Estimates from a network trained on simulations for known or invented materials

## Li4Mg3Zn9In4S20 (P1), Cl on S's site
an ML model of the study of a defect (r2SCAN+rVV10, against HSE06's band edges) results
remark: further charges may be stable
defect formation energy E_f (EF at midgap, most favorable chemical potentials): 0.40 eV

## P2O3 (Pccn, #56)
ML-r²SCAN results
electronic dielectric permittivity εel (r2SCAN meta-GGA): 3.11

## Lu3Co4Tl3 (Cmmm, #65)
ML-r²SCAN results
compression modulus: 79 GPa

## FeTiTaO6 (P42nm), Fe and Ta on each other's sites, charge: 0
ML-r²SCAN results
swap energy ΔE_swap for two nearby atoms: 0.45 eV

## a-Zn20Zr11.4Bi4.9Si4.5O59.2
ML-r2SCAN+rVV10 results
remark: a learned potential made the glass
density: 5.74 g/cm3

## AlxGa1−xSb (x = 0.625)/In0.6875Al0.0625Ga0.25As heterojunction grown on GaSb(001)
ML-HSE06 + SOC results
remark: this method failed a lab check
conduction band offset ΔEc (positive if lower in Al0.625Ga0.375Sb): -1.28 eV

## Ca2TlSbO6 (Fm-3m)
ML-r²SCAN results
electronic dielectric permittivity εel (r2SCAN meta-GGA): 4.49

## AlP/Zn0.8125Mg0.1875S0.6875Te0.3125 heterojunction grown on GaAs(001)
ML-HSE06 + SOC results
remark: this method failed a lab check
conduction band offset ΔEc (positive if lower in AlP): 0.40 eV